Machine-learning estimates, not calculations

Compound	Symmetry	System	Functional	Result
hafnium oxide	Pca21	defect pair of a W-on-Hf substitution and interstitial Be	ML-estimated DFT-HSE06	E_bind for (W(Hf)-Be(i))[6-] formed from W(Hf)[4-] + Be(i)[2-] (positive means attraction) 0.51 eV
4H-silicon carbide	P63mc	defect pair of an As-on-C substitution and a Cl-on-C substitution	estimated DFT-HSE06	E_bind for (As(C)-Cl(C))[4+] formed from As(C)[+] + Cl(C)[3+] (positive means attraction) -1.27 eV